formula	symmetry	system	method	result
(0001) BaSb$_{2}$Te$_{4}$ surface	R$\bar{3}$m	-	an ML model of the study of adsorption in HSE06 (starting from r2SCAN+rVV10's structures)	CO adsorption energy (HSE06) -0.01 eV
(1 0 0) BiGeTe surface	P2$_{1}$3	-	an ML model of the study of adsorption in HSE06 (starting from r2SCAN's structures)	oxygen adsorption energy calculated with the HSE06 hybrid functional 1.01 eV
(1 0 0) Li$_{5}$RuO$_{6}$ surface	C2/m	-	ML-RPBE	RPBE ΔE$_{ads}$(*H) -1.43 eV
LiMgPO4	Pnma	(111) surface	an ML model of the study of adsorption in HSE06+D4 (starting from r2SCAN's structures)	energy of adsorption of OH from the D4-corrected HSE06 hybrid functional 1.35 eV
(1 1 0) W$_{4}$MoRh$_{2}$Ni surface	I4/mcm	-	ML-BEEF-vdW, on RPBE's structures	ΔE$_{ads}$ of H* (DFT, BEEF-vdW) -0.66 eV
Zr2CuAl	Fm-3m	(100) surface	ML-r2SCAN	ΔE_H$_{2}$O* (r2SCAN) -0.90 eV
(1 1 $\bar{1}$) MgSc$_{2}$S$_{4}$ surface	C2/m	-	an ML model of the study of adsorption in HSE06+D4 (starting from r2SCAN's structures)	F adsorption energy (HSE06+D4) 0.35 eV
(3 1 2) Ti$_{2}$Pt$_{9}$Sn surface	P4/mmm	-	ML-RPBE	ΔE_OOH* (RPBE) 2.89 eV
(2 0 3) Zn$_{2}$FeAl surface	P4/mmm	-	an ML model of the study of adsorption in HSE06+D4 (starting from r2SCAN's structures)	energy of adsorption of HCOO from the D4-corrected HSE06 hybrid functional -2.31 eV
(1 0 2) LaPd$_{4}$P$_{3}$ surface	P4/mmm	-	ML-RPBE	RPBE ΔE$_{ads}$(*O) -0.60 eV
(10$\bar{1}$1) InMo$_{12}$Bi$_{10}$Se$_{13}$ surface	P3	-	ML-RPBE	RPBE ΔE$_{ads}$(*H) 0.05 eV
(1 0 0) Dy$_{3}$Zr$_{14}$N$_{10}$ surface	I4/m	-	ML-RPBE	RPBE ΔE$_{ads}$(*H) -0.96 eV